Estimates, from a fitted model

ML-estimated mean atomic volume [Å³]:
Eu3IrO7 | 13.36
Ta₂Be₁₆.₈₃Se₀.₁₇ | 9.07
KLu3AlGaO8 | 12.85
KMgAs3O9 | 13.89
CuInSO₃F₃ | 13.89
H₅C₉O | 9.87
Na₂SrMgTa₂S₈ | 23.1
CeIn2Pt3 | 20.2
FeN2TeSe2Cl5 | 25.7
Cs₂Ag₂GeS₄ | 28.2
IrMnH₁₄O₈Cl₄ | 11.31
Fe₅Ge₂O₈F₆ | 11.37
RbNb(SiO₃)₃ | 14.65
LaS₁₃ | 26.3
SrGeP | 25.1
Si₂Lu₂S₂O₁₃ | 11.69
ZrCr12Ni4HO24 | 10.00
Ni0.9Pt0.1SbS3 | 19.88
Ba₂Zn₂Sb₂O | 26.2
Li₆TmFe₃O₉ (P2₁/c, no. 14) | 9.62
Sr₃Sn₃Sb₆SeO₂₆ | 14.20
LiBaP₃O₉ | 13.16
Na2NbO2F3 | 13.39
TiO₀.₀₀₈₄C₀.₁₃₁₆N₀.₇₇ | 9.84
Tl₃InI₄Cl₈ | 33.4
SrSc2Te4 | 30.5
AgH₃Hf₅O₃ | 11.75
InCu₀.₀₆Ni₁.₉₄ | 13.67
Cu₇H₇N₃O₆ | 10.44
CdH₄C₆N₂F₂ | 11.20
AlCuHg₂Se₄ | 24.5
Zr2Ga2O7 | 11.16